Learned estimates of DFT results for possibly hypothetical materials

ML-DD-r2SCANH with spin-orbit coupling run on Cu3Zr2O7 (space group I4/mmm, No. 139) finished: excess of the least direct gap over the band gap by DD-r2SCANH = 0.234 eV
ML-DD-r2SCANH with spin-orbit coupling run on AuMg2InSe4 (space group Cm, No. 8) finished: excess of the least direct gap over the band gap by DD-r2SCANH = 0.009 eV
ML-DD-r2SCANH run on Au3HSe2O8 (space group C2/m) finished: excess of the least direct gap over the band gap by DD-r2SCANH = 0.178 eV
ML-DD-r2SCANH with spin-orbit coupling run on Ca2PbTeO6 (space group C2/m, No. 12) finished: excess of the least direct gap over the band gap by DD-r2SCANH = 0.508 eV
ML-DD-r2SCANH with spin-orbit coupling run on AlGe3N5 (space group Pna21) finished: excess of the least direct gap over the band gap by DD-r2SCANH = 0.000 eV
ML-DD-r2SCANH with spin-orbit coupling run on Ti2Lu2O7 (space group Fd-3m, No. 227) finished: excess of the least direct gap over the band gap by DD-r2SCANH = 0.008 eV
ML-DD-r2SCANH with spin-orbit coupling run on HgGa2S4 (space group I-4, No. 82) finished: excess of the least direct gap over the band gap by DD-r2SCANH = 0.000 eV
ML-DD-r2SCANH with spin-orbit coupling run on C6H8AgBF4N4 (space group P-1, No. 2) finished: excess of the least direct gap over the band gap by DD-r2SCANH = 0.064 eV
ML-DD-r2SCANH with spin-orbit coupling run on Rb8Ta7AsO23 (space group Pbcn) finished: excess of the least direct gap over the band gap by DD-r2SCANH = 0.017 eV
ML-DD-r2SCANH with spin-orbit coupling run on Na4TiZn2SnTe8 (space group Pmma, No. 51) finished: excess of the least direct gap over the band gap by DD-r2SCANH = 0.026 eV
ML-DD-r2SCANH with spin-orbit coupling run on Ba3WO6 (space group C2/m, No. 12) finished: excess of the least direct gap over the band gap by DD-r2SCANH = 0.164 eV
ML-DD-r2SCANH with spin-orbit coupling run on Mg5AlInAsN7 (space group Pmn2_1, No. 31) finished: excess of the least direct gap over the band gap by DD-r2SCANH = 0.007 eV
ML-DD-r2SCANH with spin-orbit coupling run on MgSc3Tl4CuO13 (space group P-1) finished: excess of the least direct gap over the band gap by DD-r2SCANH = 0.040 eV
ML-DD-r2SCANH run on NaSr4B3N6 (space group R-3m, No. 166) finished: excess of the least direct gap over the band gap by DD-r2SCANH = 0.406 eV
ML-DD-r2SCANH with spin-orbit coupling run on Mg7In2SiHg7S17 (space group P-1) finished: excess of the least direct gap over the band gap by DD-r2SCANH = 0.079 eV
ML-DD-r2SCANH with spin-orbit coupling run on C22H38O6 (space group P1) finished: excess of the least direct gap over the band gap by DD-r2SCANH = 0.062 eV
ML-DD-r2SCANH run on Si2BP (space group I-42d, No. 122) finished: excess of the least direct gap over the band gap by DD-r2SCANH = 0.016 eV
ML-DD-r2SCANH with spin-orbit coupling run on Sb2O2ICl (space group P4mm, No. 99) finished: excess of the least direct gap over the band gap by DD-r2SCANH = 0.458 eV
ML-DD-r2SCANH run on Sb4S6 (space group P21/m) finished: excess of the least direct gap over the band gap by DD-r2SCANH = 0.067 eV
ML-DD-r2SCANH run on NaPrW2O8 (space group I-4, No. 82) (remark: 4f levels left out) finished: excess of the least direct gap over the band gap by DD-r2SCANH = 0.027 eV
ML-DD-r2SCANH with spin-orbit coupling run on TiSe2O8 (space group P2/c, No. 13) finished: excess of the least direct gap over the band gap by DD-r2SCANH = 0.037 eV
ML-DD-r2SCANH run on Ca2Sc2Si4O13 (space group I-42m) finished: excess of the least direct gap over the band gap by DD-r2SCANH = 0.033 eV
ML-DD-r2SCANH with spin-orbit coupling run on GeO (space group P2_12_12_1, No. 19) finished: excess of the least direct gap over the band gap by DD-r2SCANH = 0.034 eV
ML-DD-r2SCANH with spin-orbit coupling run on Li7Sc7Cu16GeS31 (space group I-42m, No. 121) finished: excess of the least direct gap over the band gap by DD-r2SCANH = 0.037 eV